Surrogate-model predictions

bixbyite Y2O3, nearest-neighbour pair of an extra C atom between lattice sites and the Al_Y substitutional defect
functional: ML-HSE06
remark: shallow levels aren't counted
+4/+2 thermodynamic level below the CBM: 3.32 eV

4H-SiC in P63mc, O on Si's site next to Pt on Si's site
functional: ML-predicted HSE06
remark: shallow levels aren't counted
0/-1 transition level relative to the CBM (downward): 1.55 eV

HfO2 in Pca21, W at a Hf site beside a Ta_Hf substitution
functional: surrogate HSE06
remark: shallow levels aren't counted
energy of the -4/-5 transition below the conduction band bottom: 0.46 eV

C in Fd-3m, N_C-Se_C pair
functional: estimated HSE06
remark: shallow levels aren't counted
+2/+1 level below the conduction band minimum: 4.62 eV

monoclinic ZrO2, 1NN complex of one O atom in an interstitial position with the Sr-on-Zr substitution
functional: ML-HSE06
remark: shallow levels aren't counted
E_C − ε(0/-2): 3.49 eV

2H-AlN, substitutional iodine on the nitrogen sublattice next to substitutional silicon on the aluminum sublattice
functional: surrogate HSE06
remark: shallow levels aren't counted
distance of the +3/+1 level below the conduction band: 2.24 eV

Si2N2O in Cmc21, complex of La on the Si site and a Se_N substitution
functional: ML-HSE06
remark: shallow levels aren't counted
transition level below conduction band (+1/0): 5.5 eV